Surrogate-model predictions

Cd(0001) coating on Si3N4(10−10) (β-silicon nitride structure) by ML-r2SCAN+rVV10 (remark: this method failed its lab check) -> ideal work of separation 0.77 J m⁻²
MgSiAs2(001)/As2O5(100) stack by ML-r2SCAN+rVV10 -> ideal work of separation 2.59 J m⁻²
CuAu(101)/Ag(110) stack by ML-r2SCAN+rVV10 -> ideal work of separation 2.2 J m⁻²
RbSmS2(10-11)/RbErS2(10-11) stack by ML-r2SCAN+rVV10 -> ideal work of separation 1.07 J m⁻²
V2C(110)/InGaAs2(100) [zincblende (110)] stack by ML-r2SCAN+rVV10 (remark: this method failed a lab check: work of separation) -> ideal work of separation 3.47 J m⁻²
Hf3Al3C5(0001)/hexagonal NbN(10-10) stack by ML-r2SCAN+rVV10 -> ideal work of separation 3.46 J m⁻²
LaSn3(100)/ZrC(100) stack by ML-r2SCAN+rVV10 -> ideal work of separation 2.22 J m⁻²
tetragonal BaTiO3(100)/Cs2Se3(010) stack by ML-r2SCAN+rVV10 -> ideal work of separation 0.64 J m⁻²